Estimated by a model fitted to DFT

cubic scandium antimonide (100) on bcc niobium (111) was studied in estimated r2SCAN+rVV10, where its separation work equals 2.14 J m-2. cubic zirconia (110) on grossite calcium dialuminate (110) was studied in estimated r2SCAN+rVV10, where its separation work equals 2.1 J m-2.